Surrogate-model predictions

When the C(0001) [P6₃/mmc]/TbZn(110) [Pm3̄m] interface is calculated with estimated r2SCAN+rVV10, the work of separation is 1.1 J/m².